Please note that all values here are machine-learned estimates of the indicated method's results, not actual calculations or measurements. Some random noise has been added.

The value we adopt for the estimated r2SCAN work of separation (relaxed, with the impurity staying on whichever surface gives the lower energy) of rhombohedral perovskite-type LaAlO3(10-14) covered first with Cl impurities at 1.1e15 cm⁻² and then with CuPd(110) (remark: not checked against measurements) is 0.5 J/m².
We report the estimated r2SCAN+rVV10 relaxed interfacial work of separation for Ru(0001) bonded to rock salt-type MgO(110) with 1.3e15 H atoms per square centimetre in between (remark: this method failed a lab check: a work of adhesion's change between two substrates) as 1.7 J/m2.
Applied to La2O3(0001) (A-type sesquioxide structure) coated with Pt(111), with S at 5.3 atoms per nm² at the boundary (remark: not checked against measurements), estimated r2SCAN gives the relaxed separation energy per unit area as 0.35 J/m2.
Our estimated r2SCAN+rVV10 estimate of the interfacial work of separation (both surfaces relaxed, impurity retained by the one that binds it more strongly) for the Rh(111)/TiSi(110) (FeB structure) boundary decorated with N at a dose of 1.3e15 cm^-2 (remark: this method has passed no lab check, and failed one on pairs that react) is 2.97 J/m2.
Evaluating the relaxed work of separation (impurity left on the energetically preferred surface) for the interface between Pt(111) and α-cristobalite-type SiO2(001) containing 7.0e14 atoms/cm² of O (remark: not checked against measurements) with estimated r2SCAN gives about 1.2 J/m2.
Using estimated r2SCAN, we find that the impurity-modified work of separation for Ru-ended caesium chloride-type RuSi(111) coated with Na(110), with 2.7 atoms of B per square nanometre at the boundary (remark: not checked against measurements) is 1.4 J/m².
The estimated r2SCAN functional places the relaxed interfacial work of separation for an overlayer of Au(111) on FeSi-type CoSi(110) with 2.5e14 Ti atoms per square centimetre at the buried interface (remark: not checked against measurements) at about 2.1 J/m².
Within estimated r2SCAN+rVV10, the interfacial work of separation for the Sb(0001)/CoSi2(111) (fluorite structure) junction incorporating Zr impurities at 6.4e14 cm⁻² (remark: this method has passed no lab check, and failed one on pairs that react) comes to 2.6 J/m2.
The estimated r2SCAN+rVV10 relaxed work of separation for In(101) deposited over Ti at an areal density of 3.0 nm^-2 on C-ended WC(0001) (tungsten carbide structure) (remark: this method has passed no lab check, and failed one on pairs that react) is 2.0 J/m².
The table lists the estimated r2SCAN+rVV10 relaxed work of separation for the Au(001)/baddeleyite-type HfO2(111) interface after the addition of 3.1 atoms/nm² of S (remark: this method failed a lab check: a work of adhesion's change between two substrates) as about 0.72 J/m².
Estimated relaxed interfacial work of separation for the Cu(111)/rutile-type RuO2(100) boundary decorated with 5.4 Cr atoms per square nanometre (remark: not checked against measurements) (estimated r2SCAN): 1.59 J/m2.
Estimated r2SCAN+rVV10 predicts the work of separation (relaxed separated slabs minus the joined interface, per unit area, with the impurity on its preferred side) for the Tl(0001)-on-TaN(110) (rock salt structure) interface carrying N at a dose of 7.3e14 cm^-2 (remark: this method has passed no lab check, and failed one on pairs that react) to be 0.7 J/m².
The predicted interfacial work of separation for a film of V(110) on fluorite-type NiSi2(110) with Cl at a coverage of 3/4 ML at the interface (remark: this method has passed no lab check, and failed one on pairs that react), using estimated r2SCAN+rVV10, is 0.7 J/m2.
